Within ML-HSE06, MnFeS$_{2}$ [P$\bar{4}$m2, no. 115] is found to have a predicted smallest direct band-gap energy E$_{g}$,dir of 2.32 eV.

SrCaMgAsP [Cmc2$_{1}$, no. 36] was studied in ML-r2SCAN+rVV10, where its predicted smallest direct band-gap energy E$_{g}$,dir equals 1.60 eV.

PrTaO4 [I-4] was studied in ML-HSE06 (remark: 4f levels left out), where its predicted smallest direct band-gap energy E$_{g}$,dir equals 6.11 eV.

Within ML-r2SCAN+rVV10, Ca3MgCl8 [R-3m] is found to have a predicted smallest direct band-gap energy E$_{g}$,dir of 5.57 eV.

Within ML-r2SCAN+U, Cs2Mo4O13 [P63] is found to have a predicted smallest direct band-gap energy E$_{g}$,dir of 3.29 eV.

Within ML-HSE06+D3, Cr4O2S2SeTe [Cm, no. 8] is found to have a predicted smallest direct band-gap energy E$_{g}$,dir of 1.04 eV.

Mg$_{2}$Ir$_{3}$O$_{8}$ [P6$_{3}$mc, no. 186] was studied in ML-r2SCAN+U, where its predicted smallest direct band-gap energy E$_{g}$,dir equals 0.41 eV.

Within ML-r2SCAN, Ca3Ac2Ta2TeO14 [P1] is found to have a predicted smallest direct band-gap energy E$_{g}$,dir of 3.80 eV.

Within ML-HSE06, ZrV$_{2}$O$_{7}$ [C2/m, no. 12] is found to have a predicted smallest direct band-gap energy E$_{g}$,dir of 4.06 eV.

Mn$_{3}$AlBr$_{8}$ [R$\bar{3}$m, no. 166] was studied in ML-r2SCAN+U+rVV10, where its predicted smallest direct band-gap energy E$_{g}$,dir equals 3.35 eV.

Within ML-r2SCAN+rVV10, Ag$_{2}$CeSb$_{2}$S$_{6}$ [C2/m, no. 12] is found to have a predicted smallest direct band-gap energy E$_{g}$,dir of 0.52 eV.

TeLuBO$_{4}$ [Cmcm, no. 63] was studied in ML-HSE06, where its predicted smallest direct band-gap energy E$_{g}$,dir equals 1.88 eV.

Eu(ClO$_{4}$)$_{3}$ [P6$_{3}$/m, no. 176] was studied in ML-r2SCAN, where its predicted smallest direct band-gap energy E$_{g}$,dir equals 0.24 eV.

Within ML-HSE06, SrCu$_{4}$TiO(PO$_{4}$)$_{4}$ [P42$_{1}$2, no. 90] is found to have a predicted smallest direct band-gap energy E$_{g}$,dir of 4.13 eV.

Mn2Hf3O8 [P4332] was studied in ML-r2SCAN+U, where its predicted smallest direct band-gap energy E$_{g}$,dir equals 3.64 eV.

C$_{12}$H$_{12}$CuN$_{4}$O$_{4}$ [C2/c, no. 15] was studied in ML-HSE06, where its predicted smallest direct band-gap energy E$_{g}$,dir equals 3.92 eV.

CsRbS$_{4}$Cl$_{6}$O$_{8}$ [Cc, no. 9] was studied in ML-r2SCAN, where its predicted smallest direct band-gap energy E$_{g}$,dir equals 3.37 eV.

Within ML-r2SCAN, KLi$_{8}$Mg$_{2}$GaO$_{11}$ [Pna2$_{1}$, no. 33] is found to have a predicted smallest direct band-gap energy E$_{g}$,dir of 3.67 eV.

C$_{10}$Na$_{11}$NO$_{2}$S [P$\bar{1}$, no. 2] was studied in ML-HSE06, where its predicted smallest direct band-gap energy E$_{g}$,dir equals 2.73 eV.

Ca4Fe2AsPS12 [Imma] was studied in ML-HSE06, where its predicted smallest direct band-gap energy E$_{g}$,dir equals 1.81 eV.

LiVMoS6 [Cm] was studied in ML-r2SCAN, where its predicted smallest direct band-gap energy E$_{g}$,dir equals 0.88 eV.

Rb$_{2}$CdPH [P2$_{1}$/m, no. 11] was studied in ML-HSE06, where its predicted smallest direct band-gap energy E$_{g}$,dir equals 2.34 eV.

BiFeCdO6 [Pc] was studied in ML-HSE06, where its predicted smallest direct band-gap energy E$_{g}$,dir equals 1.47 eV.

Within ML-HSE06, C$_{13}$H$_{11}$Cl$_{2}$Si [P$\bar{1}$, no. 2] is found to have a predicted smallest direct band-gap energy E$_{g}$,dir of 3.12 eV.